{"compound": "C2/c Cu6Sn5(001)/Ia-3 Tm2O3(110)", "method": "ML-r2SCAN+rVV10 with HSE06 band edges", "remark": "this method failed a lab check; 4f levels left out", "Φ_Bn [eV]": 2.15}
{"compound": "V2CrSi6", "space_group": "C222, No. 21", "method": "ML-r²SCAN", "bare plasma frequency ω_pl [eV]": 1.84}
{"compound": "amorphous Hf oxynitride with 59% N", "method": "ML-r2SCAN with HSE06's shift", "remark": "a learned potential made the glass; this method failed a lab check", "predicted optical band gap (Tauc) [eV]": 3.05}
{"compound": "LaVO4", "space_group": "C2/m", "system": "(100) surface, from the bulk band edges", "method": "ML-r²SCAN", "VBM depth below vacuum [eV]": 7.83}
{"compound": "Pr2PdPt2", "space_group": "Immm", "method": "ML-r²SCAN", "ΔE_f [eV atom⁻¹]": -1.07}
{"compound": "Tl3AsSe4", "space_group": "Pmn21", "system": "O on As's site", "method": "ML-r2SCAN+rVV10 with HSE06 band edges", "remark": "further charges may be stable", "(+/0) CTL above the VBM [eV]": 0.50}
{"compound": "K(110)/rutile-structured OsO2(110)", "method": "ML-r2SCAN+rVV10", "remark": "this method failed a lab check", "interfacial cleavage energy [J/m^2]": 1.88}
{"compound": "I4_1/amd TaBO4(110) on a Pnnm InS(010) substrate", "method": "ML-r2SCAN+rVV10", "remark": "this method failed a lab check", "work of separation (WoS) [J/m^2]": 0.88}
{"compound": "FeRuOsB6", "space_group": "Pmn2_1, No. 31", "system": "(211) slab", "method": "ML-r²SCAN", "surface formation energy [J/m^2]": 2.45}
{"compound": "amorphous Hf0.7K0.23La0.07O1.099N0.347", "method": "ML-r2SCAN with HSE06's shift", "remark": "a learned potential made the glass; this method failed a lab check", "predicted optical band gap (Tauc) [eV]": 3.78}
{"compound": "amorphous N79Al18Ti3 oxynitride with 59% N", "method": "ML-r2SCAN+rVV10", "remark": "a learned potential made the glass", "mass density ρ_m [g/cm³]": 3.11}
{"compound": "VB2 on α-Ga2O3(0001)", "method": "ML-r²SCAN", "γ_int [J/m^2]": 0.27}